Values estimated by a neural network for real and hypothetical materials (not first-principles results).

[ML-DFT (r2SCAN)] AlPt6Sn intermetallic (No. 123): interband ε2 (0.5 eV) = 13.6
[ML-DFT (r2SCAN)] Ba3AuRh (Fmmm): width of hyperbolic range = 0.000 eV